# Estimates from a network trained on simulations for possibly hypothetical materials

compound & method & remark & Vth shift [V] \\
\hline
a-SiO2/(Ge,Li)Ox/a-HfO2 (Ge:Li = 75:25 in the interlayer) & ML-r²SCAN & a learned potential made the glass; this method failed a lab check; the HfO2 is largely crystalline & -0.387 \\
a-SiO2/(Ti,Ba)Ox/a-HfO2 (Ti:Ba = 75:25 in the interlayer) & ML-r²SCAN & a learned potential made the glass; this method failed a lab check; the HfO2 is largely crystalline & -0.495 \\
a-SiO2/(In,Te)Ox/a-HfO2 (In:Te = 75:25 in the interlayer) & ML-r²SCAN & a learned potential made the glass; this method failed a lab check; the HfO2 is largely crystalline & -0.254 \\
a-SiO2/(Li,Pr)Ox/a-HfO2 (Li:Pr = 75:25 in the interlayer) & ML-r²SCAN & a learned potential made the glass; this method failed a lab check; the HfO2 is largely crystalline & -0.809 \\
amorphous SiO2/HfO2 with an oxide layer of 50% Be and 50% Fe & ML-r²SCAN & a learned potential made the glass; this method failed a lab check; the HfO2 is largely crystalline & -0.042 \\
amorphous SiO2/HfO2 with an oxide layer of 75% Mo and 25% Th & ML-r²SCAN & a learned potential made the glass; this method failed a lab check; the HfO2 is largely crystalline & -0.264 \\
a-SiO2/(Ca,Pb)Ox/a-HfO2 (Ca:Pb = 75:25 in the interlayer) & ML-r²SCAN & a learned potential made the glass; this method failed a lab check; the HfO2 is largely crystalline & -0.905 \\
a-SiO2/(Sc,Ta)Ox/a-HfO2 (Sc:Ta = 75:25 in the interlayer) & ML-r²SCAN & a learned potential made the glass; this method failed a lab check; the HfO2 is largely crystalline & -0.100 \\
amorphous SiO2/HfO2 with an oxide layer of 75% Na and 25% Sc & ML-r²SCAN & a learned potential made the glass; this method failed a lab check; the HfO2 is largely crystalline & -1.308 \\
a-SiO2/(Be,Mg)Ox/a-HfO2 (Be:Mg = 75:25 in the interlayer) & ML-r²SCAN & a learned potential made the glass; this method failed a lab check; the HfO2 is largely crystalline & -0.029 \\
amorphous SiO2/HfO2 with an oxide layer of 75% Ra and 25% Na & ML-r²SCAN & a learned potential made the glass; this method failed a lab check; the HfO2 is largely crystalline & -1.380 \\
amorphous SiO2/HfO2 stack with an oxide layer whose cations are 50% cerium and 50% ytterbium at a combined areal density of 3.6×10¹⁴ cm⁻² & ML-r²SCAN & a learned potential made the glass; this method failed a lab check; the HfO2 is largely crystalline & -0.345 \\
a-SiO2/(Sr,P)Ox/a-HfO2 (Sr:P = 50:50 in the interlayer) & ML-r²SCAN & a learned potential made the glass; this method failed a lab check; the HfO2 is largely crystalline & -0.680 \\
amorphous SiO2/HfO2 with an oxide layer of 75% Be and 25% Hg & ML-r²SCAN & a learned potential made the glass; this method failed a lab check; the HfO2 is largely crystalline & -0.323 \\
amorphous SiO2/HfO2 stack with an oxide layer whose cations are 50% gadolinium and 50% ytterbium at a combined areal density of 3.6×10¹⁴ cm⁻² & ML-r²SCAN & a learned potential made the glass; this method failed a lab check; the HfO2 is largely crystalline & -0.374 \\
a-SiO2/(Dy,Mo)Ox/a-HfO2 (Dy:Mo = 75:25 in the interlayer) & ML-r²SCAN & a learned potential made the glass; this method failed a lab check; the HfO2 is largely crystalline & -0.290 \\
a-SiO2/(Ra,P)Ox/a-HfO2 (Ra:P = 50:50 in the interlayer) & ML-r²SCAN & a learned potential made the glass; this method failed a lab check; the HfO2 is largely crystalline & -0.846 \\
a-SiO2/(Ga,Be)Ox/a-HfO2 (Ga:Be = 75:25 in the interlayer) & ML-r²SCAN & a learned potential made the glass; this method failed a lab check; the HfO2 is largely crystalline & 0.131 \\
a-SiO2/(Mg,Nd)Ox/a-HfO2 (Mg:Nd = 50:50 in the interlayer) & ML-r²SCAN & a learned potential made the glass; this method failed a lab check; the HfO2 is largely crystalline & -0.476 \\
a-SiO2/(In,Ba)Ox/a-HfO2 (In:Ba = 75:25 in the interlayer) & ML-r²SCAN & a learned potential made the glass; this method failed a lab check; the HfO2 is largely crystalline & -0.603 \\
a-SiO2/(Mg,Th)Ox/a-HfO2 (Mg:Th = 50:50 in the interlayer) & ML-r²SCAN & a learned potential made the glass; this method failed a lab check; the HfO2 is largely crystalline & -0.342 \\
a-SiO2/(Ac,Mo)Ox/a-HfO2 (Ac:Mo = 75:25 in the interlayer) & ML-r²SCAN & a learned potential made the glass; this method failed a lab check; the HfO2 is largely crystalline & -0.528 \\
a-SiO2/(Ga,Ca)Ox/a-HfO2 (Ga:Ca = 75:25 in the interlayer) & ML-r²SCAN & a learned potential made the glass; this method failed a lab check; the HfO2 is largely crystalline & -0.215 \\
amorphous SiO2/HfO2 with an oxide layer of 75% Pb and 25% Sr & ML-r²SCAN & a learned potential made the glass; this method failed a lab check; the HfO2 is largely crystalline & -1.012 \\